Formula & Space group & Case & Method & Result \\
\hline
Sn$_{7}$RhZn$_{8}$Cu$_{8}$Ga$_{8}$Se$_{32}$ & C2, #5 & - & ML-r2SCAN+rVV10 & magnetization 0.00 T \\
sodium yttrium double carbonate & Pmc2$_{1}$, #26 & - & ML-DFT-r2SCAN & electron effective mass along the c axis 2.5 m₀ \\
V6Pt5Al & Immm & - & ML-DFT-r2SCAN & smallest eigenvalue of the unscreened plasma frequency tensor 2.6 eV \\
Sn$_{3}$Al$_{3}$Ru$_{10}$ & P$\bar{6}$2m, #189 & - & ML-DFT-r2SCAN & imaginary dielectric function ε$_{2}$ (interband only) at 5 eV 9 \\
WTlTe$_{2}$ & I$\bar{4}$2d, #122 & - & ML-r2SCAN+rVV10 & cohesive energy (E$_{coh}$) 3.9 eV atom⁻¹ \\
SrCa$_{2}$TeO$_{6}$ & P$\bar{3}$m1, #164 & - & ML-DFT-r2SCAN & E$_{form}$ (SOC) -2.5 eV atom⁻¹ \\
NiSi$_{4}$ & I4/mmm, #139 & - & ML-DFT-r2SCAN & bulk resistivity × electron mean free path 12 ×10⁻¹⁶ Ω m² \\
CeYFe17H3 & Pnnm & - & ML-DFT-r2SCAN & spin polarization ratio at the Fermi level -43 % \\
Rh$_{6}$Co$_{7}$Mn$_{12}$Zr$_{3}$ & Pm$\bar{3}$m, #221 & - & ML-DFT-r2SCAN & imaginary dielectric function ε$_{2}$ (interband only) at 3 eV 20 \\
PbY2ZrO6 & R3 & - & ML-r2SCAN + SOC & linear spin-splitting coefficient for holes 0.086 eV Å \\
Cs$_{6}$Si$_{2}$SnTe$_{6}$Se$_{3}$ & P2$_{1}$/c, #14 & - & ML-DFT-HSE06 & estimated minimum direct band gap 2.2 eV \\
SnHfO$_{4}$ & P2$_{1}$2$_{1}$2, #18 & - & ML-DFT-r2SCAN & F$_{vib}$ including zero-point energy at 100 K 67 meV per atom \\
Nb$_{3}$Bi$_{7}$O$_{18}$ & C2/m, #12 & - & ML-r2SCAN shifted to the HSE06 gap & absorption coefficient at 589 nm from direct transitions 0 per μm \\
CeOBr & P4/nmm & at 300 K & ML-r2SCAN+rVV10 & anharmonic phonon line width in % of frequency (heat-capacity-weighted average) 1.8 \\
I-42d AgInS2(110) on R-3 YI3(0001) & - & - & ML-r2SCAN+rVV10 & potential step due to the interface dipole 0.4 eV \\
Li$_{2}$NaAsS$_{4}$ & I$\bar{4}$2m, #121 & - & ML-DFT-r2SCAN & m$_{e}$* (∥ ab) 0.7 m₀ \\